Neural-network predictions for known or invented materials:

formula; space group; system; theory; remark; result
Fe/3C-SiC(100) Schottky junction; -; -; ML-r2SCAN with HSE06 band edges; this method failed a lab check; n-type SBH 0.42 eV
Ga0.625In0.375P/AlSb0.6875As0.3125 on GaSb(110); -; -; ML-HSE06+SOC; this method failed a lab check; valence band offset (In0.375Ga0.625P relative to AlAs0.3125Sb0.6875) -0.13 eV
CsHBr2; I4/mcm; -; ML-r2SCAN; -; clamped-ion dielectric permittivity ε(∞) 2.73
Ga7La30Se22S; P-1; -; ML-r2SCAN; -; room-temperature resistivity 82 μΩ·cm
Sn5GaIn; P4/mmm; -; ML-r2SCAN; -; shear modulus 6.6 GPa
Cr2NaO3; Immm; -; ML-r2SCAN; -; formation enthalpy -2.09 eV per atom
body-centered cubic molybdenum; -; dilute-limit Cr incorporation; ML-r2SCAN; -; ΔH_sol (elemental solute reference) 0.20 eV
(40-1) K2TeSe4 surface; C2/m; -; ML-r2SCAN+rVV10; -; ionization potential 4.42 eV
SrCaCe2O6; Cm; neutral Ce vacancy, Ce-rich; ML-r2SCAN; -; formation enthalpy 14.35 eV
SrRuGa; P-62m; -; ML-r2SCAN; -; shear modulus 28.5 GPa
Zn3SbN; P63/mmc; -; ML-r2SCAN; -; shear modulus 31.9 GPa
Ho2Rh3Mg3; Pmmm; -; ML-r2SCAN; -; bulk modulus B 92 GPa
R-3m RbLuSe2(10-14) on I-42d ZnSnSb2(110); -; -; ML-r2SCAN+rVV10; this method failed a lab check; interface separation energy 0.41 J/m²
a-Ga16Si9S75 (at.%); -; -; ML-HSE06; a learned potential made the glass; predicted bandgap energy with band tails omitted 2.64 eV
C15H11NOS2; P-1; -; ML-r2SCAN; -; r2SCAN high-frequency relative permittivity 3.41
C9H11ClN2O; P-1; -; ML-HSE06; -; predicted energy gap 3.87 eV
(101) SnIn2Pr surface; P4/mmm; -; ML-r2SCAN; -; surface energy 0.70 J/m²
cubic Mo3Si(100) contact on rhombohedral Bi2Se3(0001); -; -; ML-r2SCAN+rVV10 with HSE06 band edges; this method failed a lab check; n-type SBH -0.56 eV
(112) Ag2RuY8 surface; C2/m; -; ML-r2SCAN; -; surface energy 1.08 J/m²
YCO; P-3; -; ML-r2SCAN; without LO-TO splitting; highest-frequency Γ mode without LO–TO splitting 1838 cm⁻¹
Si5Rh8In5; Cmmm; -; ML-r2SCAN; -; formation enthalpy -0.62 eV per atom
InP/Ge0.53125Si0.46875 on In0.0625Ga0.9375As(001); -; -; ML-HSE06+SOC; this method failed a lab check; valence band offset (InP relative to Si0.46875Ge0.53125) -0.51 eV
InCdP2; P-4m2; -; ML-HSE06; -; predicted energy gap 0.00 eV
Nb6Zn2Si3Pd5; Fm-3m; -; ML-r2SCAN+rVV10; -; shear modulus 79 GPa
ZnCdCa2S4; I-42m; (Ca_Zn + Zn_Ca) defect complex, charge: 0; ML-r2SCAN; -; total energy change on exchanging the positions of two nearby atoms 0.91 eV
CdMn2O6; C2; -; ML-r2SCAN+U; -; shear modulus 32.0 GPa
MgNa2SbBr; P4/nmm; hydrogen interstitial; an ML model of the study of a defect (r2SCAN, against HSE06's band edges); further charges may be stable; defect formation energy E_f (E_F at midgap, most favorable chemical potentials) 1.57 eV
amorphous Y0.7Hf0.3O1.65/Si insulator-semiconductor interface; -; -; ML-r2SCAN with hybrid band edges; "a learned potential made the glass; this method failed a lab check"; conduction-band offset ΔE_c (Y0.7Hf0.3O1.65 minus Si) 1.65 eV
(010) C4H6O2N2 surface; P2_1/c; from the bulk band edges; ML-HSE06; -; ionization potential 6.85 eV
Sn2CrHf; Pmma; -; ML-r2SCAN; -; predicted energy gap 0.00 eV
Tb-AV-22 (K3TbSi3O10H2); -; evaluated at temperature T = 300 K; ML-r2SCAN; -; lattice thermal conductivity κ_pure of isotopically pure material 1.38 W/m·K
(011) monoclinic MoY2O6 surface; -; -; ML-r2SCAN; -; ionization potential 6.55 eV